Approximate values from a learned model for real and hypothetical materials (not calculations).

Task: estimate the ML-r2SCAN+rVV10 result for Pb(111) in contact with LiTaO3(11−20) (remark: this method failed a lab check).
Answer: separation work 0.40 J/m²

Task: estimate the ML-r2SCAN+rVV10 result for Sb(0001) on TiC(001) (rock salt structure) (remark: this method failed a lab check).
Answer: separation work 0.61 J/m²

Task: estimate the ML-r2SCAN+rVV10 result for W(110) in contact with ZnF2(100) (remark: this method failed a lab check).
Answer: separation work 1.57 J/m²

Q: What does ML-r2SCAN+rVV10 give for La(001) in contact with SrO-terminated SrTiO3(001) (remark: this method failed a lab check)?
A: The separation work is 1.46 J/m².

Task: estimate the ML-r2SCAN+rVV10 result for Hf(0001) in contact with CaO(110) (remark: this method failed a lab check).
Answer: separation work 2.18 J/m²

Q: What does ML-r2SCAN+rVV10 give for Pt3Sn(111) in contact with YTaO4(−111) (remark: this method failed a lab check)?
A: The separation work is 0.86 J/m².

Q: What does ML-r2SCAN+rVV10 give for CuZn(110) in contact with Ti-terminated Ti2SnC(0001) (remark: this method failed a lab check)?
A: The separation work is 4.01 J/m².

Task: estimate the ML-r2SCAN+rVV10 result for Cu(001) in contact with TiN(110) (remark: this method failed a lab check).
Answer: separation work 2.79 J/m²